Q: What does ML-r²SCAN give for YbGa9AgSn6Ru3 [C2/m]?
A: The bulk modulus is 87 GPa.

Task: estimate the ML-HSE result for Mn on Sc's site in BaSc2Si3O10 [P21/m] (remark: further charges may be stable).
Answer: transition level above valence band (0/-1) 2.84 eV

Q: What does ML-r²SCAN+rVV10 give for indium monoselenide (0001) (P63/mmc) deposited on copper indium sulfide (110) (remark: this method failed a lab check)?
A: The work of separation is 0.25 J/m².

Q: What does ML-r²SCAN+U give for K2BaNi2TeO9 [C2/m]?
A: The formation energy is -1.58 eV per atom.